# Learned estimates of DFT results

Q: What does ML-r2SCAN give for NaErSiO4 (Pnma)?
A: The sub-gap reflectivity R is 0.0673.